Machine-learning estimates, not calculations

| crystal | space group | case | method | remark | result |
|---|---|---|---|---|---|
| ZnO | - | Mn–Mn defect pair (Mn_i–Mn_Zn) | ML-DFT-HSE06 | - | E_bind for Mn_Zn (q = +1) + Mn_i (q = +3) -> (Mn_Zn-Mn_i) (q = +4) (positive if bound) -0.39 eV |
| alpha-quartz SiO2 | P3221 | P on Si's site next to S on O's site | ML-predicted DFT-HSE06 | shallow levels aren't counted | (+1/+2) CTL above the VBM 0.02 eV |
| 4H-SiC | - | Li–Mg defect pair (Li_i–Mg_Si) | ML-DFT-HSE06 | - | E_bind for E_F at the VBM (positive if bound) 0.43 eV |
| zinc-blende SiGe | F-43m | N on Si's site next to Sb on Si's site, an ordered alloy | ML-predicted DFT-HSE06 | - | E_bind for N_Si (q = -1) + Sb_Si (q = +1) -> (N_Si-Sb_Si) (q = 0) (positive if bound) 0.64 eV |